{"formula": "C16H15N3O4", "sg": "P-1", "xc": "ML-r2SCAN meta-GGA", "bulk modulus [GPa]": 12.6}
{"formula": "tetragonal BiCu₁₆La₇O₃₂", "sg": "P4/mmm", "xc": "ML-r2SCAN+U", "estimated band gap [eV]": 0.00}